# Values estimated by a neural network (not calculations)

- Cs3Bi2V3O12 (P63): ML-r²SCAN+U bulk modulus B 30 GPa
- Bi2TeO6(010)/tetragonal GeO2(100) junction: ML-r²SCAN+rVV10 (remark: this method failed a lab check) interfacial work of separation 1.4 J/m^2